These calculated values have been blurred a little, so none is exact.

The table lists the approximate DFT-r2SCAN lowest energy found relative to the nearest pair (charge +1, 4.57 Å apart) for the aluminum–vacancy complex (AlTi–VO) in rutile TiO<sub>2</sub> (remark: sensitive to the host's soft mode) as 0.14 eV.
Entry for the aluminum–vacancy complex (AlZr–VO) in monoclinic ZrO<sub>2</sub> (P2<sub>1</sub>/c): approximate DFT-r2SCAN lowest energy found relative to the nearest pair (charge +1, 3.75 Å apart) = about 0.8 eV.
The approximate DFT-r2SCAN number for the lowest energy found relative to the nearest pair (charge -1, 4.45 Å apart) of the fluorine–strontium complex (FO–SrHf) in HfZrO<sub>4</sub> (Pc, alloy in an ordered configuration) is 0.30 eV.
The lowest energy found relative to the nearest pair (charge +1, 4.52 Å apart) for Y on Hf's site next to a vacancy of O in monoclinic HfO2 (P21/c), according to approximate DFT-r2SCAN, is 0.47 eV.
The table lists the approximate DFT-r2SCAN lowest energy found relative to the nearest pair (charge -1, 5.45 Å apart) for B on Si's site next to C on Si's site in diamond cubic Si (Fd-3m) as -0.75 eV.
Property: lowest energy found relative to the nearest pair (charge -3, 4.92 Å apart); system: N on O's site next to Sr on Hf's site in monoclinic HfO2 (P21/c); approximate DFT-r2SCAN value: about -0.4 eV.
Within approximate DFT-r2SCAN, the lowest energy found relative to the nearest pair (charge -2, 5.36 Å apart) for the magnesium–magnesium complex (MgAl–MgAl) in rhombohedral LaAlO<sub>3</sub> comes to about -0.02 eV.
When the aluminum–fluorine complex (AlSc–FO) in bixbyite Sc<sub>2</sub>O<sub>3</sub> is treated with approximate DFT-r2SCAN, the lowest energy found relative to the nearest pair (charge +1, 4.0 Å apart) is 0.18 eV.
This section concerns the boron–germanium complex (BAl–GeAl) in wurtzite AlN (P6<sub>3</sub>mc), whose lowest energy found relative to the nearest pair (charge +1, 4.37 Å apart) in approximate DFT-r2SCAN is -0.03 eV.
The approximate DFT-r2SCAN data give the lowest energy found relative to the nearest pair (charge 0, 4.28 Å apart) for the aluminum–fluorine complex (AlHf–FO) in baddeleyite-type HfO<sub>2</sub> as about 0.31 eV.
